ML estimates for materials that may not exist.

Formula	Space group	Method	B/G ratio
LaAuAl	P-62m	ML-r²SCAN	2.55